Values estimated by a neural network (not calculations).

With an ML model of a learned potential, we obtain for glassy Y₂O₃–SiO₂–Al₂O₃ (34.8 mol% Y₂O₃, 48.5 mol% SiO₂, 16.7 mol% Al₂O₃) a density of 3.89 g/cm³.
With ML-r²SCAN, we obtain for Au3Zr on amorphous HfO2 (remark: a learned potential made the glass; this method failed a lab check) a gate electrode EWF of 3.95 eV.
With ML-r²SCAN, we obtain for Ca₂La₅In₄Cu₄Ge₅ (P6₃/mmc) a bulk modulus B of 66 GPa.
Calculations on Zr and Zn on each other's sites in Zr2Ti2Zn (C2/c) (charge: 0) with ML-r²SCAN yield a ΔE for site exchange of a nearby atom pair of 0.97 eV.
Calculations on FeCo₂P₄O₁₄ (P3̄m1) with ML-r2SCAN+U+rVV10 (remark: without LO-TO splitting) yield a highest phonon wavenumber at q = 0 (without LO–TO splitting) of 1233 1/cm.
With ML-r²SCAN, we obtain for the amorphous SiO₂/HfO₂ interface modified by an oxide layer of 75 at.% Gd and 25 at.% Tl on a cation basis (remark: a learned potential made the glass; this method failed a lab check; the HfO2 is largely crystalline) a threshold voltage shift of -0.635 V.
Calculations on EuGa₂Se₄ (Cccm) with ML-r2SCAN+rVV10 yield a mh* of 19.1 mₑ.
Calculations on a neutral V(O) center in CdTi₉O₁₅ (P1̄) (O-rich chemical potentials) with ML-r²SCAN yield a formation enthalpy of 5.58 eV.
With ML-r2SCAN+rVV10 with HSE06 band edges, we obtain for ML SnO supported on NiTe₂ (remark: this method failed a lab check) an n-type SBH of 2.08 eV.
With ML-r²SCAN, we obtain for Na in the Ag matrix (T = 600 K) a free energy of grain boundary segregation of -0.25 eV.
Calculations on amorphous Si49Sc39Y12 oxide with ML-r²SCAN (remark: a learned potential made the glass) yield an estimated energy gap including band tails of 4.39 eV.
With ML-r2SCAN+rVV10, we obtain for Sc2Mg2Zn (I4/mmm) an elastic shear modulus of 34.7 GPa.
Calculations on AlSiO₃ (P3̄1m) with ML-r²SCAN yield an estimated band-gap energy of 5.98 eV.
With ML-r²SCAN, we obtain for the (011) surface of Sr2MgPd2 (Immm) an electron work function of 2.65 eV.
Calculations on the (110) surface of MnCl2 (Pca21) with ML-r2SCAN+rVV10 yield a VBM depth below vacuum of 6.79 eV.
Calculations on glassy Nb₀.₇₅Sc₀.₁₈Si₀.₀₇O₀.₉₁N₀.₉₁ with ML-r2SCAN with HSE06's shift (remark: a learned potential made the glass; this method failed a lab check) yield an estimated Tauc band gap of 2.99 eV.
Calculations on a F(Te) center in LaBi₃Te₆ (P2₁/m) (in the growth environment that most promotes this defect) with ML-r2SCAN+rVV10 with HSE06 band edges (remark: further charges may be stable) yield a formation energy (EF = Eg/2) of 1.23 eV.
With ML-r2SCAN+rVV10, we obtain for the (100) surface of Tl3TaSe4 (I-43m) a γ_surf of 0.29 J m⁻².
Calculations on AgGaTeSe (I2₁2₁2₁) with ML-r²SCAN yield an optical dielectric constant calculated with r2SCAN of 8.8.
Calculations on the (0001) surface of Ti₂Au₂BN (P3̄m1) with an ML model of the study of adsorption in HSE06 (starting from r2SCAN's structures) yield an E_ads of OH (HSE06) of 1.44 eV.
With ML-r²SCAN, we obtain for the H_C + C_H antisite pair in C₁₂H₁₁N₃O (P2₁) (charge: 0) a ΔE for site exchange of a nearby atom pair of 0.69 eV.
With ML-r²SCAN, we obtain for Ta₂Fe₃Ru (P6̄2m) an estimated band-gap energy of 0.00 eV.
With ML-HSE06+D3, we obtain for Cu₂HfH₆ (R3̄) a ΔEf of -0.12 eV atom⁻¹.
With ML-r2SCAN+rVV10, we obtain for Pb2AuCl7 (P-1) an effective mass of electrons of 3.1 mₑ.
With ML-HSE06 with spin-orbit coupling where it matters, averaged at 300 K, over all directions, we obtain for Na₃Sr₂CuGe₂S₈ (P2₁/c) a ⟨mh*⟩ (HSE06) of 3.3 mₑ.
Calculations on the Zr (0001) (P6₃/mmc)/CaO (100) (Fm3̄m) interface with ML-r2SCAN+rVV10 (remark: this method failed a lab check) yield an ideal work of separation (W_sep) of 1.17 J m⁻².
Calculations on NaTaO₃/PbTi₀.₇₅Ge₀.₂₅O₃, (001) orientation, at the in-plane lattice constant of GdAlO₃ with an ML model of a dielectric-dependent hybrid + spin-orbit coupling (remark: this method failed a lab check) yield an electron barrier from NaTaO₃ into PbTi₀.₇₅Ge₀.₂₅O₃ of -0.42 eV.
With ML-r2SCAN+rVV10, we obtain for Ga₂CdI₆ (R3) a ΔEf of -0.58 eV atom⁻¹.
With ML-r2SCAN+rVV10, we obtain for glassy In₁₉Ge₁₂As₁₃Se₅₆ (at.%) (remark: a learned potential made the glass) a density of 4.95 g/cm³.
Calculations on Y2WO6 (P321) (at 300 K) with ML-r²SCAN yield a kL (no isotope scattering) of 2.44 W/(m K).
With ML-r²SCAN, we obtain for the HfPd₃/InAs (110) metal-semiconductor junction a specific interfacial energy of 1.04 J m⁻².
Calculations on TiHg₂ (P6/mmm) with ML-r²SCAN yield an estimated band-gap energy of 0.00 eV.